{"formula": "CuAlYSe₄", "sg": "I4̄", "xc": "ML-r2SCAN", "transverse sound velocity [km/s]": 1.8}
{"formula": "KNdGeS4", "sg": "P21", "xc": "ML-r²SCAN+rVV10", "Debye temperature (ΘD) [K]": 238}